LiBeGaSe3 [Cm, monoclinic] by ML-r2SCAN -> phonon cutoff frequency 541 cm-1
La3Tl2Pt2Ge4 [Immm, orthorhombic] by ML-r2SCAN -> Debye-averaged speed of sound 2.06 km/s
Sc2SePd [R-3m, rhombohedral] by ML-r2SCAN -> intensity reflection coefficient at 633 nm 36.3 %
Ba2Ca6ZnP6 [Cmc21] by ML-r2SCAN -> largest longitudinal open-circuit electric field per unit uniaxial stress 65 mV m/N